Surrogate-model predictions

wurtzite BeO, Cr–vacancy complex (Cr_i–V_Be)
functional: ML-hybrid DFT (HSE06)
pair binding energy for (V_Be–Cr_i)^-4 from V_Be^-2 + Cr_i^-2 (positive means attraction): -1.01 eV

2H-WS2 in P63/mmc, Sr–F complex (Sr_W–F_S)
functional: ML-hybrid DFT (HSE06)
pair binding energy for (F_S–Sr_W)^-1 from F_S^+1 + Sr_W^-2 (positive means attraction): 2.4 eV

cubic Sc2O3, H–Sr complex (H_i–Sr_Sc)
functional: ML-hybrid DFT (HSE06)
pair binding energy for Fermi energy at mid-gap (positive means attraction): 0.39 eV

bixbyite In2O3 in Ia-3, H–Si complex (H_i–Si_O)
functional: ML-hybrid DFT (HSE06)
pair binding energy for neutral pair from neutral constituents (positive means attraction): 1.2 eV

4H-SiC, vacancy–In complex (V_C–In_Si)
functional: ML-predicted hybrid DFT (HSE06)
pair binding energy for (In_Si–V_C)^-2 from In_Si^-1 + V_C^-1 (positive means attraction): 1.5 eV

GaN, H–Ga complex (H_i–Ga_i)
functional: ML-estimated hybrid DFT (HSE06)
pair binding energy for (Ga_i–H_i)^+2 from Ga_i^+1 + H_i^+1 (positive means attraction): 1.2 eV

monoclinic ZrO2 in P21/c, Si on Zr's site next to interstitial C
functional: ML-hybrid DFT (HSE06)
pair binding energy for (Si_Zr–C_i)^+2 from Si_Zr^0 + C_i^+2 (positive means attraction): 2.58 eV

AlN, Co–P complex (Co_i–P_N)
functional: estimated hybrid DFT (HSE06)
pair binding energy for neutral pair from neutral constituents (positive means attraction): 0.42 eV

β-Si3N4, Sn–S complex (Sn_Si–S_N)
functional: ML-estimated hybrid DFT (HSE06)
pair binding energy for neutral pair from neutral constituents (positive means attraction): 0.87 eV

GaP, K–Cd complex (K_i–Cd_Ga)
functional: ML-estimated hybrid DFT (HSE06)
pair binding energy for (Cd_Ga–K_i)^0 from Cd_Ga^-1 + K_i^+1 (positive means attraction): 0.52 eV

2H-MoS2 in P63/mmc, Ni–Ni complex (Ni_i–Ni_Mo)
functional: surrogate hybrid DFT (HSE06)
pair binding energy for neutral pair from neutral constituents (positive means attraction): 1.24 eV

rutile GeO2 in P42/mnm, Mo on Ge's site next to N on O's site
functional: estimated hybrid DFT (HSE06)
pair binding energy for neutral pair from neutral constituents (positive means attraction): 1.76 eV

MgO, F–C complex (F_O–C_O)
functional: ML-estimated hybrid DFT (HSE06)
pair binding energy for (C_O–F_O)^0 from C_O^-1 + F_O^+1 (positive means attraction): 0.63 eV

monoclinic HfO2, W–Te complex (W_Hf–Te_O)
functional: surrogate hybrid DFT (HSE06)
pair binding energy for (Te_O–W_Hf)^+2 from Te_O^0 + W_Hf^+2 (positive means attraction): 0.88 eV

α-Al2O3 in R-3c, In on Al's site next to Sr on Al's site
functional: surrogate hybrid DFT (HSE06)
pair binding energy for Fermi energy at the valence band edge (positive means attraction): -0.06 eV

AlAs, Mn–C complex (Mn_i–C_As)
functional: ML-predicted hybrid DFT (HSE06)
pair binding energy for Fermi energy at the conduction band edge (positive means attraction): 0.22 eV